Properties predicted by machine learning for real and hypothetical materials (not calculations)

We ran ML-r²SCAN+rVV10 on amorphous Si13.7Zn10.7Sn7.4Te5.2O63.1 (remark: a learned potential made the glass) and found that its energy of formation ΔE_f is -2.1 eV/atom.